Estimated by a model fitted to DFT

Formula; Theory; Remark; Interfacial work of separation [J/m2]
film of Ag(111) on MoN(101̄1); ML-predicted r2SCAN+rVV10; -; 2.14
film of CuS₂(110) on Pt₃Si(101̄); ML-predicted r2SCAN+rVV10; -; 1.67
P63/mmc Zr3Al3C5(0001) on Fm-3m SrCl2(111); ML-predicted r2SCAN+rVV10; this method failed a lab check: work of separation; 0.54
film of NaAlF₄(010) on AlSb(110); ML-predicted r2SCAN+rVV10; -; 0.18
R-3m RbNdSe2(10-14) on R-3m RbSmSe2(10-14); ML-predicted r2SCAN+rVV10; -; 0.87
Pnma NiSi(001) on Pnma Fe3C(010); ML-predicted r2SCAN+rVV10; -; 3.86
film of Mo(110) on ZrMo₂(100); ML-predicted r2SCAN+rVV10; -; 5
film of CoSi(110) on Mo(110); ML-predicted r2SCAN+rVV10; -; 4.49
In(101)/litharge-type SnO(001) stack; ML-predicted r2SCAN+rVV10; this method failed a lab check: a work of adhesion's change between two substrates; 0.36
film of TaTe₄(100) on In(110); ML-predicted r2SCAN+rVV10; -; 0.67
Sb(0001)/Pt-ended delafossite-type PtCoO₂(0001) stack; ML-predicted r2SCAN+rVV10; this method has passed no lab check, and failed one on pairs that react; 2.87
Pm-3m SrTiO3(100) on I4/mmm Ba2PbO4(110); ML-predicted r2SCAN+rVV10; -; 1.42
P63/mmc MoSe2(0001) on I-42m Cu2ZnGeSe4(001); ML-predicted r2SCAN+rVV10; -; 0.38
film of Sr₃GeO(100) on AlF₃(101̄4); ML-predicted r2SCAN+rVV10; -; 1
film of CdCN₂(011̄2) on GaGeTe(0001); ML-predicted r2SCAN+rVV10; -; 0.36
film of ZrSi(010) on HfB₂(112̄0); ML-predicted r2SCAN+rVV10; -; 3.42